- Zr5Te4(110) (I4/m)/MgF2(110) (P4_2/mnm), lattice match 4: ML-r²SCAN+rVV10 with HSE06 band edges (remark: this method failed a lab check) Schottky barrier height for electrons 1.74 eV
- Ba5Np3Co10Ge2F40 (C2): ML-HSE estimated bandgap 3.16 eV